Surrogate-model predictions

film of hexagonal dysprosium(0001) on rhombohedral RbNdS₂(10-11)
functional: ML-predicted r2SCAN+rVV10
remark: this method failed a lab check: work of separation
work of separation: 1 J/m²

Fm-3m TbN(100) on Fm-3m Rb2O(111)
functional: ML-predicted r2SCAN+rVV10
work of separation: 0.4 J/m²

film of tetragonal CoGa₃(100) on L21 Co₂FeAl(100)
functional: ML-predicted r2SCAN+rVV10
work of separation: 4 J/m²

Im-3m Mo(111) on Fm-3m K2O(111)
functional: ML-predicted r2SCAN+rVV10
remark: this method failed a lab check: work of separation
work of separation: 1.9 J/m²

Pm-3m TiIr3(110) on P42/n Zr3Ge(100)
functional: ML-predicted r2SCAN+rVV10
work of separation: 5.5 J/m²

film of hexagonal Nb₂AlC(0001) on hexagonal copper(II) sulfide (0001)
functional: ML-predicted r2SCAN+rVV10
work of separation: 4.8 J/m²

Pm-3m Sc3InN(100) on F-43m HfPdSn(100)
functional: ML-predicted r2SCAN+rVV10
remark: this method failed a lab check: work of separation
work of separation: 2.7 J/m²

film of AlB2-type yttrium disilicide (11-20) on tetragonal platinum(II) sulfide (100)
functional: ML-predicted r2SCAN+rVV10
remark: this method failed a lab check: work of separation
work of separation: 2.2 J/m²

film of tetragonal cobalt distannide (110) on anti-PbCl2-type cesium sulfide (001)
functional: ML-predicted r2SCAN+rVV10
remark: this method failed a lab check: work of separation
work of separation: 0.8 J/m²

film of hexagonal neodymium(0001) on cubic lanthanum antimonide (100)
functional: ML-predicted r2SCAN+rVV10
work of separation: 1.5 J/m²

film of body-centered tetragonal indium(110) on tetragonal Si₃Ge(110) [diamond structure (100)]
functional: ML-predicted r2SCAN+rVV10
remark: this method failed a lab check: work of separation
work of separation: 1.8 J/m²

film of CrB-type tantalum monoboride (111) on α-SrBr₂(110)
functional: ML-predicted r2SCAN+rVV10
remark: this method failed a lab check: work of separation
work of separation: 0.8 J/m²

film of tetragonal Ir₃Si(110) on orthorhombic scandium monogermanide (010)
functional: ML-predicted r2SCAN+rVV10
work of separation: 4.8 J/m²

film of orthorhombic niobium monoboride (001) on hexagonal AuSn(0001)
functional: ML-predicted r2SCAN+rVV10
work of separation: 2.7 J/m²

P6/mmm MgB2(10-10) on Fm-3m Rb2TeCl6(111)
functional: ML-predicted r2SCAN+rVV10
remark: this method failed a lab check: work of separation
work of separation: 1.1 J/m²

film of trigonal silicon ditelluride (10-10) on B20 PdGa(110)
functional: ML-predicted r2SCAN+rVV10
work of separation: 1.4 J/m²